# Values estimated by a neural network for real and hypothetical materials (not first-principles results)

With ML-r²SCAN, we obtain for Ta4AlN2Sb [P-6m2, no. 187] a mean sound speed of 3.01 km s⁻¹. With ML-r²SCAN, we obtain for Nb6Mo5Ir [Immm, no. 71] a formation energy per atom including spin-orbit coupling of -0.25 eV atom⁻¹. With ML-r²SCAN, we obtain for V2NiPd3 [Pmm2, no. 25] a C33 of 321 GPa. With ML-r²SCAN, we obtain for Ti4AlPN2 [P-6m2] a light transmittance τ_v of a 10 nm layer of 21.7 %. With ML-r2SCAN+rVV10, we obtain for RbMnBr3 [Pna21] a high-frequency edge of the phonon DOS of 218 cm-1. Calculations on Mg2AgZr [R3m] with ML-r²SCAN yield an ε″ (interband, 0.75 eV) of 38.0. With ML-r²SCAN, we obtain for Ca4NiCu3 [P4/mmm, no. 123] an E-modulus of 56 GPa. With ML-r²SCAN, we obtain for Ir3Zn2Al [P-3m1, no. 164] a Debye temperature θ_D of 384 K. With ML-r²SCAN, we obtain for Nd2(CN2)3 [C2/m, no. 12] a DOS effective mass m*_DOS (holes) of 3.63 m0. Calculations on CaMgCo4 [F-43m] with ML-r²SCAN yield a reflectivity at 650 nm of 68.0 %. With ML-r2SCAN+rVV10, we obtain for Np3Sc3Bi3Te10 [R-3m, no. 166] a C13 of 27 GPa. With ML-r²SCAN, we obtain for Li2MgInCoSn6 [Cmmm, no. 65] an ε″ (interband, 1.5 eV) of 38.4. With ML-r2SCAN shifted to the HSE06 gap, we obtain for Ba3Ta2O8 [R-3m] an estimated absorption onset relative to the band gap of 0.276 eV. Calculations on TaNb2Au [P4/mmm, no. 123] with ML-r²SCAN yield a Fermi-level density of states of 0.89 per eV per atom. With ML-r²SCAN, we obtain for Ba2GaO3 [P21/c, no. 14] a vibrational free energy F_vib at T = 200 K of 21.4 meV per atom. Calculations on Se5O8 [P63/mmc, no. 194] with ML-r²SCAN yield a vibrational free energy F_vib at T = 200 K of 46.7 meV per atom. Calculations on CrPtGe [Pnma, no. 62] with ML-r²SCAN yield a K/G of 3.35. Calculations on Ba3YZn8 [R3m] with ML-r²SCAN yield a lowest plasma frequency ω_p of 3.57 eV. With ML-r²SCAN, we obtain for Sc3Pt4Bi4 [Immm, no. 71] a formation energy per atom including spin-orbit coupling of -0.58 eV atom⁻¹. Calculations on SrPdAuIn2 [I-4m2, no. 119] with ML-r²SCAN yield an ε″ (interband, 1 eV) of 26.6. Calculations on Na3LuH6 [P21/c] with ML-HSE yield an atomic volume of 13.2 A^3/atom. With ML-r2SCAN+rVV10, we obtain for RbPaSb2 [P-3m1, no. 164] a magnetic moment per atom of 0.000 Bohr magnetons per atom. Calculations on CaIr(AsO4)2 [P-3] with ML-r2SCAN+U shifted to the HSE06 gap yield an α_direct at λ = 589 nm of 4.7 per μm. Calculations on Sr3Al6Zn6Ag [P4mm, no. 99] with ML-r²SCAN yield a wavelength of the dip in reflectivity of 599 nm.